{"formula": "amorphous Sb0.25Te0.48Se0.27", "xc": "ML-r2SCAN+D3", "remark": "a learned potential made the glass", "ΔE_form [eV per atom]": -0.02}
{"formula": "amorphous Al69Ta21Sb10 oxide", "xc": "ML-r2SCAN", "remark": "a learned potential made the glass", "ΔE_form [eV per atom]": -2.93}
{"formula": "amorphous Al79As16Sr5 oxide", "xc": "ML-r2SCAN", "remark": "a learned potential made the glass", "ΔE_form [eV per atom]": -2.94}
{"formula": "amorphous Si92Al4Sc4 oxynitride with 9% N", "xc": "ML-r2SCAN", "remark": "a learned potential made the glass", "ΔE_form [eV per atom]": -2.74}
{"formula": "amorphous SiTiTaOxNy (Si:Ti:Ta = 46:42:12, O:N = 63:37)", "xc": "ML-r2SCAN", "remark": "a learned potential made the glass", "ΔE_form [eV per atom]": -2.19}
{"formula": "amorphous Sr0.58Si0.39Ti0.03O1.42", "xc": "ML-r2SCAN", "remark": "a learned potential made the glass", "ΔE_form [eV per atom]": -3.20}
{"formula": "amorphous Sb88Ta12 oxide", "xc": "ML-r2SCAN", "remark": "a learned potential made the glass", "ΔE_form [eV per atom]": -1.87}
{"formula": "amorphous SiYMgTiOxNy (Si:Y:Mg:Ti = 65:20:9:6, O:N = 64:36)", "xc": "ML-r2SCAN", "remark": "a learned potential made the glass", "ΔE_form [eV per atom]": -2.39}
{"formula": "amorphous GeTaAlOxNy (Ge:Ta:Al = 40:34:26, O:N = 60:40)", "xc": "ML-r2SCAN", "remark": "a learned potential made the glass", "ΔE_form [eV per atom]": -1.91}
{"formula": "amorphous Sr0.56Si0.38Al0.06O1.41", "xc": "ML-r2SCAN", "remark": "a learned potential made the glass", "ΔE_form [eV per atom]": -3.19}
{"formula": "amorphous Sb0.3Te0.25Se0.16S0.29", "xc": "ML-r2SCAN+D3", "remark": "a learned potential made the glass", "ΔE_form [eV per atom]": -0.10}
{"formula": "amorphous Ga0.08Te0.04Se0.51S0.37", "xc": "ML-r2SCAN+D3", "remark": "a learned potential made the glass", "ΔE_form [eV per atom]": -0.02}
{"formula": "amorphous Al0.35La0.27Ta0.27Si0.11O1.825", "xc": "ML-r2SCAN", "remark": "a learned potential made the glass", "ΔE_form [eV per atom]": -3.27}
{"formula": "amorphous As93Ta7 oxide", "xc": "ML-r2SCAN", "remark": "a learned potential made the glass", "ΔE_form [eV per atom]": -1.87}
{"formula": "amorphous As24Si9Sb13Te46Se8", "xc": "ML-r2SCAN+D3", "remark": "a learned potential made the glass", "ΔE_form [eV per atom]": 0.03}
{"formula": "melt-quenched amorphous SiTiOx (Si:Ti = 64:36)", "xc": "ML-r2SCAN", "remark": "a learned potential made the glass", "ΔE_form [eV per atom]": -2.94}
{"formula": "amorphous As56Ta44 oxynitride with 33% N", "xc": "ML-r2SCAN", "remark": "a learned potential made the glass", "ΔE_form [eV per atom]": -1.80}
{"formula": "amorphous Sr0.43Si0.33La0.24O1.45", "xc": "ML-r2SCAN", "remark": "a learned potential made the glass", "ΔE_form [eV per atom]": -3.31}
{"formula": "amorphous Si0.47Al0.46Ta0.07O1.805", "xc": "ML-r2SCAN", "remark": "a learned potential made the glass", "ΔE_form [eV per atom]": -2.99}
{"formula": "amorphous Ga70Ta30 oxynitride with 32% N", "xc": "ML-r2SCAN", "remark": "a learned potential made the glass", "ΔE_form [eV per atom]": -1.92}
{"formula": "amorphous SrSiOxNy (Sr:Si = 61:39, O:N = 66:34)", "xc": "ML-r2SCAN", "remark": "a learned potential made the glass", "ΔE_form [eV per atom]": -2.41}
{"formula": "amorphous Ge0.42As0.14Se0.18S0.26", "xc": "ML-r2SCAN+D3", "remark": "a learned potential made the glass", "ΔE_form [eV per atom]": -0.10}
{"formula": "amorphous As42Ga7Se32Te19", "xc": "ML-r2SCAN+D3", "remark": "a learned potential made the glass", "ΔE_form [eV per atom]": -0.04}
{"formula": "amorphous Se75Al16Y9 oxynitride with 20% N", "xc": "ML-r2SCAN", "remark": "a learned potential made the glass", "ΔE_form [eV per atom]": -1.69}